Machine-learning estimates for materials that may not exist (not calculations)

1. NdIn₂B₃₅Mo₁₄Ir₂₂(001) surface (P4̄m2, no. 115): ML-r²SCAN WF 3.59 eV
2. Ca-Pt-Ga compound CaPtGa₃ (I4mm, no. 107): ML-PBEsol+SOC resistivity ρ at 300 K 17.2 μΩ cm
3. ruthenium sulfide (RuS₂) (Pa3̄, no. 205), As replacing S: ML-r2SCAN with HSE06 band edges (remark: further charges may be stable) acceptor ionization energy (0/1−) 0.30 eV
4. CrHf gate on a-HfO₂: ML-r²SCAN (remark: a learned potential made the glass; this method failed a lab check) Φm,eff 3.55 eV
5. cubic Mg₂Sn(111) on top of tetragonal BaTiO₃(110): ML-r2SCAN+rVV10 (remark: this method failed a lab check) W_sep 1.13 J/m2
6. potassium silver cerium iodide (KAgCeI₆) (P3̄1c, no. 163): ML-r2SCAN+U ΔEf -1.16 eV/atom
7. Sc2GaO4 (C2/m): ML-HSE estimated band gap 4.11 eV
8. rutile-structured MgF₂(100) covered by Rh(001): ML-r2SCAN+rVV10 with HSE06 band edges barrier height ΦBn 3.22 eV